Estimates, from a fitted model

Columns: ML-estimated lattice parameter c [Å]; ML-estimated bulk modulus [GPa]; ML-estimated average volume per atom [Å³]; ML-estimated thermal conductivity [W m⁻¹ K⁻¹]; ML-estimated formation energy [eV/atom]
tetragonal MnSi$_{1.8}$Zn$_{0.2}$ [I4/mmm] | 11.67 147 12.98 10.9 -0.27
tetragonal BiCr$_4$LiO$_{14}$ [I4] | 8.46 38.6 14.24 1.54 -1.7
Ca2KFeN2 [P42/mnm] | 8.76 62 19.31 3.09 -0.71
tetragonal K$_7$N$_4$V [P4$_2$/nmc] | 8.70 35.5 21.3 1.85 -0.41
Tb0.3La0.7RhIn5 [P4/mmm] | 8.87 74 23.3 42.0 -0.52
tetragonal Ce$_2$Pt$_2$Zn [P4/mbm] | 4.184 91 22.2 10.1 -0.9
tetragonal NaDyF4 [I4_1/a, tetragonal] | 10.05 73 12.92 4.14 -4.0
tetragonal Cu$_2$Fe$_2$NPr [I4/mmm] | 7.15 124 14.23 5.6 -0.34
ZnCdGe2Sb4 [I-4] | 12.07 55 29.3 3.58 -0.04
tetragonal Sr$_{0.98}$Ba$_{0.02}$Cu$_2$Sb$_2$ [P4/nmm] | 10.59 65 22.4 21.1 -0.52
tetragonal CoCuO$_5$SrY [P4/mmm] | 7.31 120 11.90 4.20 -2.4
tetragonal GeNi$_2$PPr [I4/mmm] | 9.84 123 15.84 18.8 -0.9
rhombohedral Cl$_{18}$Nb$_6$PbTl$_2$ [R$\bar{3}$] | 18.96 30.1 24.0 1.30 -1.4
hexagonal AuHoSi [P6$_3$/mmc] | 7.62 108 19.61 8.4 -0.8
K2Mn2BaF8 [R-3m] | 19.31 53 15.79 1.53 -3.3
trigonal Br$_9$C$_4$Eu$_8$N$_7$ [P3m1] | 9.87 31.9 23.7 1.96 -1.6